Neural-network predictions for real and hypothetical materials (not first-principles results).

PtSeO3 (space group C2/m, No. 12), point defect Nb_O | ML-r²SCAN+rVV10 with HSE06 band edges (remark: further charges may be stable) | charge-state transition level (0/1−) referenced to the VBM 1.55 eV
Al5As3S3 (space group Pmm2), C on As's site | ML-r²SCAN with HSE06 band edges (remark: further charges may be stable) | charge-state transition level (0/1−) referenced to the VBM 0.17 eV
Ga2TeS2 (space group Pmn21, No. 31), point defect S_Ga | ML-r²SCAN+rVV10 with HSE06 band edges (remark: further charges may be stable) | charge-state transition level (0/1−) referenced to the VBM 1.07 eV
Zn3Te2S (space group Cc, No. 9), point defect I_S | ML-r²SCAN+rVV10 with HSE06 band edges (remark: further charges may be stable) | charge-state transition level (0/1−) referenced to the VBM 2.27 eV
SnCdCu2Se2S2 (space group C2, No. 5), point defect N_Se | ML-DD-RSH-CAM (remark: further charges may be stable) | charge-state transition level (0/1−) referenced to the VBM 0.79 eV
AgInSnTe4 (space group I-4), Mg on In's site | ML-r²SCAN+rVV10 with HSE06 band edges (remark: further charges may be stable) | charge-state transition level (0/1−) referenced to the VBM 0.02 eV
MgLi2SiTe4 (space group I-4, No. 82), point defect Vac_Si | ML-DD-RSH-CAM (remark: further charges may be stable) | charge-state transition level (0/1−) referenced to the VBM 2.09 eV
C₁₂H₁₃B₂N (space group No. 2), manganese incorporated on the hydrogen sublattice | ML-HSE06 (remark: further charges may be stable) | charge-state transition level (0/1−) referenced to the VBM 3.28 eV
WMg3O6 (space group R-3, No. 148), point defect Nb_W | ML-DD-RSH-CAM (remark: further charges may be stable) | charge-state transition level (0/1−) referenced to the VBM 2.19 eV
AlBeZnAgTe4 (space group Pc, No. 7), point defect Ba_Al | ML-r²SCAN+rVV10 with HSE06 band edges (remark: further charges may be stable) | charge-state transition level (0/1−) referenced to the VBM 0.27 eV
Nb2LaO6Cl (space group Pnma, No. 62), point defect Li_La | ML-r²SCAN with HSE06 band edges (remark: further charges may be stable) | charge-state transition level (0/1−) referenced to the VBM 0.96 eV
NaAsF6 (space group R-3), interstitial F | ML-DD-RSH-CAM (remark: further charges may be stable) | charge-state transition level (0/1−) referenced to the VBM 6.91 eV
Fe2C3O9 (space group I213, No. 199), point defect Ca_Fe | ML-r²SCAN with HSE06 band edges (remark: further charges may be stable) | charge-state transition level (0/1−) referenced to the VBM 1.60 eV
Ga7AlAs8 (space group F-43m), Mg on Ga's site | ML-HSE06 (remark: further charges may be stable) | charge-state transition level (0/1−) referenced to the VBM 0.03 eV
Mg2OsH6 (space group R-3m), Os vacancy | ML-r²SCAN with HSE06 band edges (remark: further charges may be stable) | charge-state transition level (0/1−) referenced to the VBM 3.29 eV
palladium selenate (space group C2/c, No. 15), point defect N_O | ML-r²SCAN with HSE06 band edges (remark: further charges may be stable) | charge-state transition level (0/1−) referenced to the VBM 2.41 eV
Tm3B5O12 (space group Pmna), F on O's site | ML-HSE06 (remark: further charges may be stable; 4f levels left out) | charge-state transition level (0/1−) referenced to the VBM 6.78 eV
beta-barium hexafluorozirconate, point defect K_Ba | ML-r²SCAN with HSE06 band edges (remark: further charges may be stable) | charge-state transition level (0/1−) referenced to the VBM 2.30 eV
MgRb2O2 (space group Ibam, No. 72), point defect N_O | ML-r²SCAN with HSE06 band edges (remark: further charges may be stable) | charge-state transition level (0/1−) referenced to the VBM 2.86 eV
Rb6SrSi4Bi2O10 (space group P1, No. 1), point defect N_O | ML-DD-RSH-CAM (remark: further charges may be stable) | charge-state transition level (0/1−) referenced to the VBM 1.30 eV
Li2Si7As6 (space group C2/m, No. 12), point defect Mg_Si | ML-r²SCAN+rVV10 with HSE06 band edges (remark: further charges may be stable) | charge-state transition level (0/1−) referenced to the VBM 0.27 eV
FeLa2Te4 (space group C2, No. 5), point defect Vac_Te | ML-DD-RSH-CAM (remark: further charges may be stable) | charge-state transition level (0/1−) referenced to the VBM 1.28 eV
HgZnO2 (space group R-3m), Ba on O's site | ML-r²SCAN with HSE06 band edges (remark: further charges may be stable) | charge-state transition level (0/1−) referenced to the VBM 1.98 eV
TlAs4O6Br (space group P6/mmm, No. 191), point defect C_O | ML-r²SCAN with HSE06 band edges (remark: further charges may be stable) | charge-state transition level (0/1−) referenced to the VBM 1.74 eV
strontium thiogallate (space group P21/c, No. 14), point defect Vac_S | ML-DD-RSH-CAM (remark: further charges may be stable) | charge-state transition level (0/1−) referenced to the VBM 3.49 eV
GaAuSe2 (space group Cc, No. 9), point defect Cd_Au | ML-HSE06 (remark: further charges may be stable) | charge-state transition level (0/1−) referenced to the VBM 1.50 eV
P2O5 (space group Pnma), Cl on O's site | ML-r²SCAN+rVV10 with HSE06 band edges (remark: further charges may be stable) | charge-state transition level (0/1−) referenced to the VBM 4.56 eV
Sn2BaO3 (space group C2/c, No. 15), point defect Mn_Ba | ML-HSE06 (remark: further charges may be stable) | charge-state transition level (0/1−) referenced to the VBM 1.40 eV
Fe2InZnO8 (space group C2/c, No. 15), point defect Vac_Zn | ML-HSE06 (remark: further charges may be stable) | charge-state transition level (0/1−) referenced to the VBM 0.86 eV
Mo4Nd4BrCl3O16 (space group P3m1, No. 156), point defect N_O | ML-r²SCAN with HSE06 band edges (remark: further charges may be stable; 4f levels left out) | charge-state transition level (0/1−) referenced to the VBM 1.01 eV
Al2BeSiP4 (space group I-4, No. 82), point defect P_i | ML-HSE06 (remark: further charges may be stable) | charge-state transition level (0/1−) referenced to the VBM 1.51 eV
WO2Cl2 (space group Pmc21), Se on Cl's site | ML-DD-RSH-CAM (remark: further charges may be stable) | charge-state transition level (0/1−) referenced to the VBM 3.47 eV